These calculated values have been blurred a little, so none is exact

| compound | space group | system | theory | remark | result |
|---|---|---|---|---|---|
| zinc-blende SiGe | F-43m | nearest-neighbour configuration of a single F interstitial and the Sb_Si substitutional defect, an ordered alloy | approximate HSE06 | F_i can rearrange into a lower defect | energy gain upon Sb_Si(+1) + F_i(-1) → Sb_Si–F_i(0) 0.58 eV |
| zircon-type ZrSiO4 | - | P on Si's site next to P on Si's site | approximate HSE06 | - | neutral complex dissociation energy 0.69 eV |
| monoclinic HfO2 | - | substitutional Zr on the Hf site next to one Y atom in place of a host Hf atom | approximate HSE06 | - | binding energy with pair and constituents neutral 0.01 eV |
| ZnTe | F-43m | single Te vacancy in the first coordination shell of Al on the Zn sublattice | approximate HSE06 | the host may rearrange around Al_Zn–v_Te(0); Al_Zn–v_Te can rearrange into a lower defect; v_Te can rearrange into a lower defect | neutral binding energy 0.72 eV |